Estimates, from a fitted model

# ML-estimated band-gap energy [electron volts]
KHo1.9Er0.1CuSe4 = 1.7
Al5RbS12Zn4 = 3.7
Ba0.3Sr1.7ZnWO6 = 3.6
Ba3Sb2S2.1O4.9 = 2.6
Pb0.95Zn0.05Te0.5Se0.35S0.15 = 0.41
Ga0.82As1.18F0.15 = 1.2
Bi0.82Dy0.18PO4 = 4.1
BiKTe2 = 0.58
AgBaCeTe3 = 1.4
BaMgS2 = 3.8
Ga0.38Cu0.55Ge0.62S2 = 2.3
Cu2Sn0.4Si0.6S3 (Cc) = 1.6
CoO6Pr2Ta = 2.2
BaGa2O7Y2 = 4.6
Hg0.6Ba1.4GeSe4 = 2.1
Ag2Si0.92Ga0.08Se3 = 1.8
AgCs2I6Tb = 3.1
FeHoS3 (Pnma, No. 62) = 0.77
NdSc3B3.8La0.2O12 = 6.1
Bi2F8Hg3O2 = 3.6
BiInTe3 = 0.29
K3Nb9O32Te4 = 3.4
Cs2Ti0.55Zr0.45Cl6 = 3.0
EuGeRbS4 = 1.7